Within ML-HSE, FeScN3 (P-1, no. 2) is found to have an electronic dielectric constant of 11.8. Within ML-r²SCAN, Os2PtSb (P-3, no. 147) is found to have a shear modulus of 68 GPa.